About these data: all values are estimated by a machine-learned model of the named method and are neither calculated nor measured. Some random noise has been added.

The ML-r²SCAN prediction for the relaxed work of separation of the tungsten(110)-on-molybdenum disilicide (101) interface carrying 6.2e14 boron atoms per square centimetre (remark: not checked against measurements) is 3.8 J/m².
The entry for an overlayer of tungsten(110) on zirconium carbide (001) with a sheet density of 1.4e15 zirconium atoms per cm² at the buried interface (remark: not checked against measurements) records the ML-r²SCAN relaxed work of adhesion as 2.5 J/m².
Note on palladium(001) on yttrium orthosilicate ($\bar{1}$11) with 1.1e15 atoms/cm² of sulfur trapped beneath the film (remark: not checked against measurements): work of separation (relaxed, with the impurity staying on whichever surface gives the lower energy) with ML-r²SCAN is about 0.4 J/m².
Applied to lanthanum scandate (010) covered first with an amount of nitrogen equivalent to 1/3 ML and then with titanium(0001) (remark: not checked against measurements), ML-r²SCAN gives the interfacial work of separation (both surfaces relaxed, impurity retained by the one that binds it more strongly) as 2.4 J/m².
The ML-r²SCAN+rVV10 data give the relaxed separation energy per unit area for nickel(001) deposited over hydrogen impurities at 1.4e15 cm⁻² on polar orthorhombic hafnia-structured zirconia(100) (remark: this method failed a lab check: a work of adhesion's change between two substrates) as 0.8 J/m².
ML-r²SCAN+rVV10 relaxed work of adhesion for the molybdenum(110)/lanthanum oxyorthosilicate ($\bar{1}$01) interface after the addition of nitrogen at a dose of 9.7e14 cm^-2 (remark: this method failed a lab check: a work of adhesion's change between two substrates): 1.2 J/m².
